## ordered ZnTe0.75S0.25 (Pmm2)
ML-r²SCAN+rVV10 results
estimated bandgap: 1.4 eV

## ordered Ta0.5Nb0.5O2 (101) (I4_1/a)
ML-r2SCAN results
surface formation energy: 1.2 J/m^2